Calculated results with some random noise added

We ran approximate r2SCAN on germanium diffusing interstitially in zincblende gallium(III) phosphide (F-43m) (q = +2) and found that its migration energy (Em) for three-dimensional transport is 1.2 eV.
When gold diffusing interstitially in tetragonal strontium titanium oxide (I4/mcm) (q = +3) is calculated with approximate HSE06 (remark: r2SCAN's barrier changed by -0.31 eV from the smaller supercell to the larger, so it may not be converged in the cell's size), the migration energy (Em) for three-dimensional transport is 3.14 eV.